A fitted model's guesses (not simulated directly).

Calculations on Ta on Mg's site in Mg4Ta2O9 (space group P-3c1) (in the growth that favours it most) with ML-r2SCAN with HSE06 band edges (remark: further charges may be stable) yield a formation energy with the Fermi level at midgap of -1.53 eV. With an ML model of the study of a defect (r2SCAN+rVV10, against HSE06's band edges), we obtain for interstitial H in As2Te2S (space group R-3m) (remark: further charges may be stable) a formation energy of the defect with the Fermi level at mid-gap, under growth conditions that favour it of 1.40 eV. With ML-r2SCAN with HSE06 band edges, we obtain for F on the Te site (F_{Te}) in IrSbTe (space group No. 198) (in the growth regime where the defect forms most readily) (remark: further charges may be stable) a formation energy with the Fermi level at midgap of 2.17 eV. Calculations on the P self-interstitial (P_{i}) in SrGe7P12 (space group No. 148) (in the growth regime where the defect forms most readily) with ML-r2SCAN with HSE06 band edges (remark: further charges may be stable) yield a formation energy with the Fermi level at midgap of 1.45 eV.